Estimates, from a fitted model

Columns: ML-estimated band gap energy [eV]; ML-estimated polycrystalline Young's modulus [GPa]
K2Hg3Se3O10 is 3.60, 38
Rb2SnHgS4 is 2.69, 28
RbBGeSe4 is 2.35, 26
GeHfS3 is 1.68, 52
NaNbO7S2 is 3.52, 51
Ge0.39Pb0.61S (Fm-3m) is 0.77, 61
CuGaS1.2Se0.8 is 2.11, 90
Bi2TeI2O11 is 3.16, 71
Rb0.2Na1.8ZnSnSe4 is 2.14, 31
Sb0.83Te2Bi1.17S (R-3m) is 0.29, 49
Al2GaBiS6 is 2.22, 55
SiAs0.95Sb0.05Se is 1.63, 35
Co0.6Ti0.4S2 is 0.65, 110
Ba0.95Sr0.05NbO2N is 1.91, 210
Cs9Al13S24 is 4.47, 27
KTaP2Se7 is 1.71, 22
Fe2O6PPr is 2.69, 120
F is 6.13, 9
MnFe2Hg3Cl2O5 is 2.13, 59
Cs0.95Rb0.05Li2Sb is 1.37, 27
Ag0.83Zn6Sn6.17S16 is 1.81, 50
RbIn(SnSe3)2 is 1.82, 29
CsY2AgSe4 is 1.87, 60
Cd0.02Zn0.98O is 3.15, 110
CrSO2 is 2.25, 110
AlCoO3 is 2.43, 360
TbFe3(AlO3)4 is 2.38, 280
Sn0.89Fe0.11O2 is 3.57, 250
LiAs2AgSe4 is 1.47, 35
Ag0.2Cs0.8O1.87 is 1.95, 24
NaFe(TeO4)2 is 2.39, 140
HLi1.5Na1.5Se is 3.89, 58